Y2GdO3N (space group Pna21) by ML-r2SCAN → G 68 GPa